# ML estimates for possibly hypothetical materials (not simulated directly)

Calculations on Y4Ag3In (space group R-3m) with ML-DFT-r2SCAN yield a (ρλ)_max (worst transport axis) of 17.0 ×10⁻¹⁶ Ω m². Calculations on rhombohedral Nb2VFe3 (space group R-3m) with ML-DFT-r2SCAN yield a (ρλ)_max (worst transport axis) of 18.8 ×10⁻¹⁶ Ω m². With ML-DFT-r2SCAN, we obtain for tetragonal Hf3TiRh2 (space group P4/mmm) a (ρλ)_max (worst transport axis) of 33.7 ×10⁻¹⁶ Ω m². Calculations on monoclinic Sc2InAl (space group P21/m) with ML-DFT-r2SCAN yield a (ρλ)_max (worst transport axis) of 24.8 ×10⁻¹⁶ Ω m².